Q: What does ML-r2SCAN meta-GGA give for Ta₆VW₅ intermetallic (space group Immm)?
A: The ρ_0λ product is 11 ×10⁻¹⁶ Ω m².

Task: estimate the ML-r2SCAN+rVV10 result for La8Ge3Te5 (space group R-3m).
Answer: ρ_0λ product 35 ×10⁻¹⁶ Ω m²

Task: estimate the ML-r2SCAN meta-GGA result for Lu₃Pd intermetallic (space group Pnma).
Answer: ρ_0λ product 29 ×10⁻¹⁶ Ω m²

Task: estimate the ML-r2SCAN meta-GGA result for CaGa2B (space group R3m).
Answer: ρ_0λ product 16 ×10⁻¹⁶ Ω m²

Q: What does ML-r2SCAN meta-GGA give for Sr2CoPd4Sb3 (space group P-4m2)?
A: The ρ_0λ product is 21 ×10⁻¹⁶ Ω m².

Task: estimate the ML-r2SCAN meta-GGA result for Pd14AuZn (space group Amm2).
Answer: ρ_0λ product 10 ×10⁻¹⁶ Ω m²

Q: What does ML-r2SCAN meta-GGA give for Ca₂Zr₃Zn₂P₄ (calcium zirconium zinc phosphide) (space group P4/mnc)?
A: The ρ_0λ product is 32 ×10⁻¹⁶ Ω m².

Q: What does ML-r2SCAN meta-GGA give for Y9Co6Ir4Pd3Ru (space group P1)?
A: The ρ_0λ product is 32 ×10⁻¹⁶ Ω m².

Q: What does ML-r2SCAN meta-GGA give for Sr₂Sc₃Rh₂ intermetallic (space group R3m)?
A: The ρ_0λ product is 32 ×10⁻¹⁶ Ω m².

Q: What does ML-r2SCAN meta-GGA give for Y₃Mg₂Ag intermetallic (space group Pc)?
A: The ρ_0λ product is 24 ×10⁻¹⁶ Ω m².

Task: estimate the ML-r2SCAN meta-GGA result for Y₃RhAg intermetallic (space group C2/m).
Answer: ρ_0λ product 26 ×10⁻¹⁶ Ω m²

Task: estimate the ML-r2SCAN meta-GGA result for VRuGa intermetallic (space group I4mm).
Answer: ρ_0λ product 21 ×10⁻¹⁶ Ω m²

Task: estimate the ML-r2SCAN+rVV10 result for Ag3BiTe4 (space group Pmn21).
Answer: ρ_0λ product 41 ×10⁻¹⁶ Ω m²

Task: estimate the ML-r2SCAN meta-GGA result for ScTi2VB8 (space group Fmmm).
Answer: ρ_0λ product 23 ×10⁻¹⁶ Ω m²

Task: estimate the ML-r2SCAN meta-GGA result for Pa₂AlGe₅ (protactinium aluminum germanide) (space group P4/mmm).
Answer: ρ_0λ product 12 ×10⁻¹⁶ Ω m²

Task: estimate the ML-r2SCAN meta-GGA result for MgGa5Zn2 (space group I4/mmm).
Answer: ρ_0λ product 8 ×10⁻¹⁶ Ω m²

Task: estimate the ML-r2SCAN meta-GGA result for Ca₅Th₅Si₃Ge₃ (space group P6̄2m).
Answer: ρ_0λ product 57 ×10⁻¹⁶ Ω m²

Q: What does ML-r2SCAN meta-GGA give for Cu7ZnP2 (space group I4/mmm)?
A: The ρ_0λ product is 11 ×10⁻¹⁶ Ω m².

Q: What does ML-r2SCAN meta-GGA give for Ca2RhPt3Ga4 (space group P-4m2)?
A: The ρ_0λ product is 17 ×10⁻¹⁶ Ω m².

Q: What does ML-r2SCAN meta-GGA give for V3Si2C (space group P4132)?
A: The ρ_0λ product is 17 ×10⁻¹⁶ Ω m².

Q: What does ML-r2SCAN meta-GGA give for Mg₅Zn₄Ni intermetallic (space group P6̄m2)?
A: The ρ_0λ product is 12 ×10⁻¹⁶ Ω m².

Task: estimate the ML-r2SCAN meta-GGA result for Ra4Os14O23 (space group Cmmm).
Answer: ρ_0λ product 57 ×10⁻¹⁶ Ω m²

Task: estimate the ML-r2SCAN+rVV10 result for Au2Sn (space group P-3m1).
Answer: ρ_0λ product 9 ×10⁻¹⁶ Ω m²

Task: estimate the ML-r2SCAN+rVV10 result for Ba₂Sn₁₂Bi₉Pb₄F₆ (space group P3̄).
Answer: ρ_0λ product 73 ×10⁻¹⁶ Ω m²

Task: estimate the ML-r2SCAN meta-GGA result for Ba₃Ir₂In₉ intermetallic (space group Immm).
Answer: ρ_0λ product 29 ×10⁻¹⁶ Ω m²

Task: estimate the ML-r2SCAN meta-GGA result for BaCuIn₂ intermetallic (space group R3̄m).
Answer: ρ_0λ product 17 ×10⁻¹⁶ Ω m²

Q: What does ML-r2SCAN meta-GGA give for CaMgAg₄Si₄ (calcium magnesium silver silicide) (space group P4/mmm)?
A: The ρ_0λ product is 17 ×10⁻¹⁶ Ω m².

Task: estimate the ML-r2SCAN meta-GGA result for Hf₃Al₇ intermetallic (space group Cmcm).
Answer: ρ_0λ product 20 ×10⁻¹⁶ Ω m²

Task: estimate the ML-r2SCAN meta-GGA result for Sc₁₈Si₂TeAs₃S₂₄ (space group P3m1).
Answer: ρ_0λ product 102 ×10⁻¹⁶ Ω m²

Q: What does ML-r2SCAN meta-GGA give for TiMo₂Cr intermetallic (space group F4̄3m)?
A: The ρ_0λ product is 9 ×10⁻¹⁶ Ω m².

Q: What does ML-r2SCAN meta-GGA give for Ir₅RhSi₆ (iridium rhodium silicide) (space group Cmmm)?
A: The ρ_0λ product is 16 ×10⁻¹⁶ Ω m².

Q: What does ML-r2SCAN meta-GGA give for La₃Au₃IrIn₂ intermetallic (space group P6̄2m)?
A: The ρ_0λ product is 18 ×10⁻¹⁶ Ω m².